To the reader: each result here is what a machine-learned model estimates the named functional would give, not a calculation or measurement. Some random noise has been added.

Q: What is the estimated HSE06 binding energy (positive if they attract) (between neutral defects) for Be on Al's site next to interstitial Cl in rhombohedral LaAlO3 (R-3c)? A: 2.4 eV.
Estimated HSE06 predicts the E_b for neutral defects (positive means attraction) for a boron–oxygen defect pair (B_i–O_As) in CuAu-type In0.5Ga0.5As (chemically ordered alloy) to be about 2.1 eV.
Estimated HSE06 complex binding energy (neutral defects, positive means attraction) for the F–Hf complex (FAs–HfAl) in zincblende aluminium arsenide: 0.61 eV.
Entry for an overlayer of Pd (111) on Pt-ended delafossite-type PtCoO$_{2}$ (0001) with O impurities at 8.3e14 cm⁻² at the buried interface (remark: this method has passed no lab check, and failed one on pairs that react): estimated r2SCAN+rVV10 film-substrate work of separation (including relaxation, with the impurity remaining on the surface where it is more stable) = 3.2 J/m2.
